# Neural-network predictions for real and hypothetical materials

Within ML-r2SCAN, crystalline CrCd deposited on a-Al2O3, with 7 interfacial O atoms per nm² (remark: a learned potential made the glass) is found to have an unrelaxed work of adhesion of 2.1 J/m². Within ML-r2SCAN, Cd3Pb deposited on a-ZrO2 (remark: a learned potential made the glass) is found to have an unrelaxed work of adhesion of 0.4 J/m². Within ML-r2SCAN, CaCu on amorphous Al2O3 (remark: a learned potential made the glass) is found to have an unrelaxed work of adhesion of 2.4 J/m². Within ML-r2SCAN, AlLu on amorphous HfSiO4 with 4.5 O/nm² between them (remark: a learned potential made the glass) is found to have an unrelaxed work of adhesion of 2.5 J/m². crystalline TaPtN2 deposited on a-Al2O3 was studied in ML-r2SCAN (remark: a learned potential made the glass), where its unrelaxed work of adhesion equals 1.3 J/m². crystalline W3ZrN4 deposited on a-HfO2 was studied in ML-r2SCAN (remark: a learned potential made the glass), where its unrelaxed work of adhesion equals 1.5 J/m². crystalline Cr3Hf on amorphous ZrO2 was studied in ML-r2SCAN (remark: a learned potential made the glass), where its unrelaxed work of adhesion equals 4.2 J/m². Within ML-r2SCAN, AlSi deposited on a-HfO2, with 2 interfacial O atoms per nm² (remark: a learned potential made the glass) is found to have an unrelaxed work of adhesion of 3.0 J/m². Within ML-r2SCAN, Zn deposited on a-SiO2 (remark: a learned potential made the glass) is found to have an unrelaxed work of adhesion of 0.2 J/m². largely disordered RuY on amorphous ZrO2 with 2 O/nm² between them was studied in ML-r2SCAN (remark: a learned potential made the glass), where its unrelaxed work of adhesion equals 4.6 J/m². largely disordered HfTi deposited on a-HfO2, with 7 interfacial O atoms per nm² was studied in ML-r2SCAN (remark: a learned potential made the glass), where its unrelaxed work of adhesion equals 3.4 J/m². largely disordered Sc3V deposited on a-ZrO2, with 4.5 interfacial O atoms per nm² was studied in ML-r2SCAN (remark: a learned potential made the glass), where its unrelaxed work of adhesion equals 4.6 J/m². Within ML-r2SCAN, W3Ga deposited on a-HfSiO4 (remark: a learned potential made the glass) is found to have an unrelaxed work of adhesion of 0.8 J/m². Within ML-r2SCAN, Cd3Cu deposited on a-HfSiO4 (remark: a learned potential made the glass) is found to have an unrelaxed work of adhesion of 0.3 J/m². CoIr deposited on a-HfSiO4 was studied in ML-r2SCAN (remark: a learned potential made the glass), where its unrelaxed work of adhesion equals 1.1 J/m². Within ML-r2SCAN, Mg3Mo deposited on a-SiO2 (remark: a learned potential made the glass) is found to have an unrelaxed work of adhesion of 1.2 J/m². Sc3Pt on amorphous HfO2 was studied in ML-r2SCAN (remark: a learned potential made the glass), where its unrelaxed work of adhesion equals 3.8 J/m². Within ML-r2SCAN, crystalline Ti3V deposited on a-ZrO2 (remark: a learned potential made the glass) is found to have an unrelaxed work of adhesion of 4.9 J/m². Within ML-r2SCAN, crystalline Nb3HfC4 on amorphous HfSiO4 (remark: a learned potential made the glass) is found to have an unrelaxed work of adhesion of 1.1 J/m². Within ML-r2SCAN, CrIr deposited on a-HfO2 (remark: a learned potential made the glass) is found to have an unrelaxed work of adhesion of 2.8 J/m². Within ML-r2SCAN, crystalline Pd3V deposited on a-HfO2 (remark: a learned potential made the glass) is found to have an unrelaxed work of adhesion of 2.2 J/m². Tl3Bi on amorphous HfO2 was studied in ML-r2SCAN (remark: a learned potential made the glass), where its unrelaxed work of adhesion equals 0.3 J/m². Within ML-r2SCAN, Be3Zn deposited on a-ZrO2 (remark: a learned potential made the glass) is found to have an unrelaxed work of adhesion of 3.0 J/m². InW deposited on a-HfO2 was studied in ML-r2SCAN (remark: a learned potential made the glass), where its unrelaxed work of adhesion equals 0.6 J/m².